Estimates for ideal, clean interfaces

- R-3c NaNO3(10-14) on P63mc AlN(10-10): ML-predicted r2SCAN+rVV10 work of separation 1.19 J/m²
- P63/mmc Zr(10-10) on R-3m SrNiF6(11-20): ML-predicted r2SCAN+rVV10 (remark: this method failed a lab check: work of separation) work of separation 6.22 J/m²
- scandium(0001) deposited on niobium monoboride (111) (CrB structure): ML-predicted r2SCAN+rVV10 (remark: this method has passed no lab check, and failed one on pairs that react) work of separation 3.95 J/m²
- film of tungsten carbide (101̄1) on boron phosphide (110): ML-predicted r2SCAN+rVV10 (remark: this method failed a lab check: work of separation) work of separation 3.05 J/m²
- film of gold(111) on hexagonal niobium nitride (101̄0): ML-predicted r2SCAN+rVV10 work of separation 1.16 J/m²
- Pm-3n Nb3Au(110) on Fm-3m Fe3Al(110): ML-predicted r2SCAN+rVV10 work of separation 4.48 J/m²
- Fm-3m PaAs(100) on Fm-3m Rb2TeCl6(110): ML-predicted r2SCAN+rVV10 (remark: this method failed a lab check: work of separation) work of separation 1.48 J/m²
- Cmcm YGe(010) on Pm-3m Ba3SnO(111): ML-predicted r2SCAN+rVV10 work of separation 1.38 J/m²
- film of titanium disilicide (001) [Fddd] on arsenic telluride (100): ML-predicted r2SCAN+rVV10 (remark: this method failed a lab check: work of separation) work of separation 0.81 J/m²
- Pm-3m HfIr3(100) on I41/a BaMoO4(001): ML-predicted r2SCAN+rVV10 (remark: this method failed a lab check: work of separation) work of separation 1.97 J/m²
- Fd-3m YIr2(110) on R3c BiAlO3(11-20): ML-predicted r2SCAN+rVV10 (remark: this method failed a lab check: work of separation) work of separation 3.13 J/m²
- P6322 Ni3N(0001) on I-42m Cu2CdSnS4(001): ML-predicted r2SCAN+rVV10 (remark: this method failed a lab check: work of separation) work of separation 2.07 J/m²
- film of Ba₃As₂O₈(0001) on neodymium oxybromide (001): ML-predicted r2SCAN+rVV10 work of separation 0.24 J/m²
- film of titanium(101̄1) on Nb₅Te₄(100): ML-predicted r2SCAN+rVV10 work of separation 1.87 J/m²
- film of chromium tetraboride (100) on trinickel silicide (100): ML-predicted r2SCAN+rVV10 work of separation 5.59 J/m²
- film of silver(III) oxide (010) on magnesium germanium nitride (010): ML-predicted r2SCAN+rVV10 work of separation 2.57 J/m²
- Pm-3m ZrIr3(111) on P63/mmc GaS(0001): ML-predicted r2SCAN+rVV10 (remark: this method failed a lab check: work of separation) work of separation 1.18 J/m²
- lead(111) deposited on lithium niobate (112̄0) (lithium niobate structure): ML-predicted r2SCAN+rVV10 (remark: this method failed a lab check: a work of adhesion's change between two substrates) work of separation 0.36 J/m²
- P6/mmm YSi2(10-10) on Pm-3m BaSnO3(110): ML-predicted r2SCAN+rVV10 (remark: this method failed a lab check: work of separation) work of separation 1.87 J/m²
- film of titanium trialuminide (112) on tantalum phosphide (001): ML-predicted r2SCAN+rVV10 work of separation 4.4 J/m²
- film of Ti₂AlN(0001) on ScPd₃(111): ML-predicted r2SCAN+rVV10 work of separation 4.21 J/m²
- film of rhodium(100) on Sb₂AsS₂(201̄): ML-predicted r2SCAN+rVV10 (remark: this method failed a lab check: work of separation) work of separation 2.51 J/m²
- film of chromium(111) on Ca₂AsI(0001): ML-predicted r2SCAN+rVV10 (remark: this method failed a lab check: work of separation) work of separation 0.46 J/m²
- film of diyttrium carbide (0001) on tantalum monoboride (010): ML-predicted r2SCAN+rVV10 work of separation 3.59 J/m²
- film of AlB2-type yttrium disilicide (112̄0) on CaAgP(101̄0): ML-predicted r2SCAN+rVV10 (remark: this method failed a lab check: work of separation) work of separation 1.95 J/m²
- film of YPt₃(100) on zirconium tritelluride (001): ML-predicted r2SCAN+rVV10 work of separation 1.67 J/m²
- film of tantalum nitride (112̄0) [P6̄m2] on YZn(110): ML-predicted r2SCAN+rVV10 work of separation 4.05 J/m²
- Fd-3m YIr2(110) on Pm-3m LaPd3(110): ML-predicted r2SCAN+rVV10 work of separation 3.74 J/m²
- Fm-3m Ag(100) on P6/mmm YSi2(11-20): ML-predicted r2SCAN+rVV10 work of separation 1.64 J/m²
- Fm-3m HoAs(100) on Fd-3m C(100): ML-predicted r2SCAN+rVV10 (remark: this method failed a lab check: work of separation) work of separation 2.35 J/m²
- film of AlInN₂(100) [wurtzite (11-20)] on sodium yttrium sulfide (101̄4): ML-predicted r2SCAN+rVV10 work of separation 1.89 J/m²
- film of AgLaOS(001) on lithium fluoride (100): ML-predicted r2SCAN+rVV10 work of separation 0.46 J/m²